In3AlAs4 [P-43m], Al and In on each other's sites, charge: 0
functional: ML-r²SCAN+rVV10
energy to exchange two nearby atoms: -0.07 eV

orthorhombic AuRh₄Pt₂Ir₅Zr [Cmmm, #65], Au_Zr + Zr_Au antisite pair, charge: 0
functional: ML-r²SCAN
energy to exchange two nearby atoms: 0.47 eV

orthorhombic potassium nickel aluminum fluoride KNiAlF₆ [Imma, #74], Al_Ni + Ni_Al antisite pair, charge: 0
functional: ML-r²SCAN+U
energy to exchange two nearby atoms: 0.75 eV

orthorhombic copper titanium sulfide Cu₂TiS₃ [Cmc2₁, #36], S_Cu + Cu_S antisite pair, charge: 0
functional: ML-r²SCAN+rVV10
energy to exchange two nearby atoms: 2.85 eV

tetragonal ordered NiIn₀.₅Al₀.₅ [P4/mmm, #123], Al_Ni + Ni_Al antisite pair, charge: 0
functional: ML-r²SCAN
energy to exchange two nearby atoms: 1.37 eV

rhombohedral cesium gadolinium scandium selenide Cs₂GdScSe₄ [R3, #146], Gd_Cs + Cs_Gd antisite pair, charge: 0
functional: ML-r²SCAN+rVV10
energy to exchange two nearby atoms: 2.69 eV

Hf3Al [P63/mmc], Al and Hf on each other's sites, charge: 0
functional: ML-r²SCAN
energy to exchange two nearby atoms: 1.41 eV

InGaAl2O6 [Cm], In and Ga on each other's sites, charge: 0
functional: ML-r²SCAN+rVV10
energy to exchange two nearby atoms: 0.33 eV

VNiGe [Pnma], Ge and V on each other's sites, charge: 0
functional: ML-r²SCAN
energy to exchange two nearby atoms: 2.57 eV

monoclinic cesium uranium selenide Cs₅USe₅ [C2/m, #12], U_Cs + Cs_U antisite pair, charge: 0
functional: ML-r²SCAN+rVV10
energy to exchange two nearby atoms: 2.32 eV

hexagonal beryllium indium oxide Be₃In₂O₄ [P6₃/mmc, #194], Be_In + In_Be antisite pair, charge: 0
functional: ML-r²SCAN
energy to exchange two nearby atoms: 3.51 eV

tetragonal silver magnesium gallium selenide AgMg₂GaSe₄ [I4̄2m, #121], Ag_Mg + Mg_Ag antisite pair, charge: 0
functional: ML-r²SCAN
energy to exchange two nearby atoms: 0.43 eV

CuAu [P4/mmm], Au and Cu on each other's sites, charge: 0
functional: ML-r²SCAN
energy to exchange two nearby atoms: 0.35 eV

triclinic Mg₃Sr₃TeSO₁₂ [P1̄, #2], Sr_Mg + Mg_Sr antisite pair, charge: 0
functional: ML-r²SCAN
energy to exchange two nearby atoms: 2.45 eV

tetragonal intermetallic ZrAg₃ [I4/mmm, #139], Ag_Zr + Zr_Ag antisite pair, charge: 0
functional: ML-r²SCAN
energy to exchange two nearby atoms: 1.12 eV

AlPO2 [Cmc21], Al and P on each other's sites, charge: 0
functional: ML-r²SCAN
energy to exchange two nearby atoms: 4.03 eV